Surrogate-model predictions

formula  method  remark  work of separation [J m-2]
Fd-3m SrPd2(110)/P21/m Ta2Se3(10-1)  surrogate r2SCAN+rVV10  -  1.42
P4/mmm K2PdCl4(001)/Pnma PbBr2(100)  surrogate r2SCAN+rVV10  -  0.18
Fm-3m AcH2(110)/P21/m Ta2Se3(10-1)  surrogate r2SCAN+rVV10  -  1.08
Pnma SrSnO3(001)/Pnma LaRhO3(001)  surrogate r2SCAN+rVV10  -  3.18
Fm-3m HfN(100)/Fm-3m Cs2ZrCl6(100)  surrogate r2SCAN+rVV10  this method failed a lab check: work of separation  0.34
R3c BaB2O4(11-20)/C2/m AlNbO4(001)  surrogate r2SCAN+rVV10  -  0.69
Pm-3m VTc(100)/Fm-3m Ag(111)  surrogate r2SCAN+rVV10  -  2.89
P63/mmc Ho(10-10)/R-3m NaLuS2(10-14)  surrogate r2SCAN+rVV10  this method failed a lab check: work of separation  1.12
Pm-3m LaCd(110)/Fd-3m Si(111)  surrogate r2SCAN+rVV10  this method failed a lab check: work of separation  2.67
Cu(001)–WSi2(101) interface  surrogate r2SCAN+rVV10  this method has passed no lab check, and failed one on pairs that react  3.23
Fm-3m Ni(110)/I4/mmm Pr2O2Te(103)  surrogate r2SCAN+rVV10  this method failed a lab check: work of separation  1.96
P63/mmc CuS(0001)/F-43m BP(111)B  surrogate r2SCAN+rVV10  this method failed a lab check: work of separation  1.57
Fm-3m CeO2(111) on Pnma YF3(101)  surrogate r2SCAN+rVV10  -  1
P63/mcm Zr5Ge3(10-10)/P-4m2 InGaP2(112) [zincblende (110)]  surrogate r2SCAN+rVV10  this method failed a lab check: work of separation  2.69
Ir(001) on MoB2(01−12) (rhombohedral MoB2 structure)  surrogate r2SCAN+rVV10  this method has passed no lab check, and failed one on pairs that react  5.03
Fm-3m ZrO2(110)/P63mc ZnO(11-20)  surrogate r2SCAN+rVV10  -  1.62
Cc Cu2SiSe3(010)/R-3m KPrO2(10-14)  surrogate r2SCAN+rVV10  -  0.75
I41md TaAs(101) on R-3m BaSiF6(11-20)  surrogate r2SCAN+rVV10  this method failed a lab check: work of separation  0.28
Pm-3m YPt3(100) on P63/mmc K3P(0001)  surrogate r2SCAN+rVV10  this method failed a lab check: work of separation  1.05
P-6m2 MoP(0001) on P3121 GeO2(10-10)  surrogate r2SCAN+rVV10  this method failed a lab check: work of separation  3.49
Zr(0001)–4H-type SiC(10−10) interface  surrogate r2SCAN+rVV10  this method failed its lab check  4.24
Ta(110) on YVO4(110) (zircon structure)  surrogate r2SCAN+rVV10  this method failed a lab check: a work of adhesion's change between two substrates  2.09
Fm-3m Ni(111)/Pm-3n Mo3Si(110)  surrogate r2SCAN+rVV10  -  4.25
Fm-3m Li2Te(110)/P21/c LaTaO4(100)  surrogate r2SCAN+rVV10  -  0.75
P63/mmc MnBi(10-10)/P6/mmm LaGa2(10-12)  surrogate r2SCAN+rVV10  -  1.51
R-3m PtCoO2(01-12)/I41/amd GdVO4(100)  surrogate r2SCAN+rVV10  this method failed a lab check: work of separation  1.27
I4/mcm Mo5Ge3(110)/Fm-3m LaTe(100)  surrogate r2SCAN+rVV10  -  1.74
P-62m Pd2Ge(10-10)/P4/mmm CoPt(001)  surrogate r2SCAN+rVV10  -  3.76
Fm-3m HfC(100)/P6222 NbGe2(10-10)  surrogate r2SCAN+rVV10  -  2.45
R-3m TlSbTe2(0001)/R-3m NaYS2(0001)  surrogate r2SCAN+rVV10  -  0.55
R-3 La4Ti3O12(01-12) on Pnma LaFeO3(110)  surrogate r2SCAN+rVV10  -  2.25
Pnnm Ti2Se(010)/Im-3m Ta(100)  surrogate r2SCAN+rVV10  -  3.66